Estimated by a model fitted to DFT

| Crystal | Method | Work of separation [J/m²] |
|---|---|---|
| palladium(110)/Nb₃B₂(100) | estimated r2SCAN+rVV10 | 5.5 |